Estimates for ideal, clean interfaces

Q: What does estimated r2SCAN+rVV10 give for Be(0001)/Ni2Si(210) (remark: this method has passed no lab check, and failed one on pairs that react)?
A: The interface separation energy is 3.8 J/m^2.

Task: estimate the estimated r2SCAN+rVV10 result for tetragonal Sn(110) on trigonal Ta2C(10-10).
Answer: work of separation per unit area 3.3 J/m^2

Task: estimate the estimated r2SCAN+rVV10 result for rhombohedral Ga2O3(0001) on paraelectric BaAl2O4(0001).
Answer: work of separation per unit area 2.3 J/m^2

Q: What does estimated r2SCAN+rVV10 give for B2 VTc(110) on cubic FeSi(110) (remark: this method failed a lab check: work of separation)?
A: The work of separation per unit area is 5 J/m^2.